Estimates for ideal, clean interfaces

ML-estimated r²SCAN+rVV10 run on C2/c CaGa4O7(100) on Fm-3m PbTe(100) finished: work of separation = 1.01 J/m2
ML-estimated r²SCAN+rVV10 run on interface between Pb(111) and monazite-structured LaPO4(010) (remark: this method failed a lab check: a work of adhesion's change between two substrates) finished: work of separation = 0.34 J/m2
ML-estimated r²SCAN+rVV10 run on CdBr2(0001) [4H polytype]/K3Sb(0001) finished: work of separation = 0.3 J/m2
ML-estimated r²SCAN+rVV10 run on Cu3Al(001)/CuAl(10-1) finished: work of separation = 3.38 J/m2
ML-estimated r²SCAN+rVV10 run on FeNi3(100)/HfMo2(100) finished: work of separation = 4.85 J/m2
ML-estimated r²SCAN+rVV10 run on TaSi2(10-11)/Al2Ge2O7(110) (remark: this method failed a lab check: work of separation) finished: work of separation = 1.53 J/m2
ML-estimated r²SCAN+rVV10 run on PdCoO2(0001)/SnO2(101) (remark: this method failed a lab check: work of separation) finished: work of separation = 3.2 J/m2
ML-estimated r²SCAN+rVV10 run on Cu(100)/TlSbTe2(11-20) (remark: this method failed a lab check: work of separation) finished: work of separation = 1.34 J/m2
ML-estimated r²SCAN+rVV10 run on Ti2GaC(0001)/Mo2B(211) finished: work of separation = 5.17 J/m2
ML-estimated r²SCAN+rVV10 run on interface between Ta(110) and orthorhombic perovskite-structured NaTaO3(010) (remark: this method failed a lab check: a work of adhesion's change between two substrates) finished: work of separation = 1.32 J/m2
ML-estimated r²SCAN+rVV10 run on Au(100)/ScNiSb(100) (remark: this method failed a lab check: work of separation) finished: work of separation = 2.26 J/m2
ML-estimated r²SCAN+rVV10 run on P63/mmc Pm(0001) on P21/c NdCuS2(001) (remark: this method failed a lab check: work of separation) finished: work of separation = 2.16 J/m2
ML-estimated r²SCAN+rVV10 run on Ru2B3(10-10)/LaMg3(110) finished: work of separation = 3.3 J/m2
ML-estimated r²SCAN+rVV10 run on LaSe(100)/ZnAs(010) (remark: this method failed a lab check: work of separation) finished: work of separation = 1.26 J/m2
ML-estimated r²SCAN+rVV10 run on AlInN2(100) [wurtzite (11-20)]/CaCN2(01-12) finished: work of separation = 0.97 J/m2
ML-estimated r²SCAN+rVV10 run on Pmn21 Ag3PSe4(010) on Fd-3m Si(111) finished: work of separation = 1.71 J/m2